The following values are all machine-learning estimates of the named functional's results, rather than calculations or measurements. Some random noise has been added.

ML-r2SCAN+rVV10 | the Al (111)/MoSi$_{2}$ (101) boundary decorated with 1.1e15 atoms/cm² of Ti (remark: this method has passed no lab check, and failed one on pairs that react) | work of separation | 3.7 J m-2
The ML-DFT-r2SCAN functional places the impurity-modified work of separation for Cu (111) on HfGeO$_{4}$ (001) with Cl at 2.8 atoms per nm² where the two meet (remark: not checked against measurements) at about 0.2 J m-2.
The entry for the S_i defect in the interfacial region of RhGa (relaxed from COD 1540930)/Si (100) (remark: an idealized interface) records the ML-DFT-r2SCAN best-site segregation energy as -2.8 eV.
For a system consisting of a complex of a substitutional F impurity at the N site and a substitutional vanadium impurity at the B site in c-BN, the ML-DFT-HSE06 binding energy (positive if they attract) (between neutral defects) is 1.01 eV.
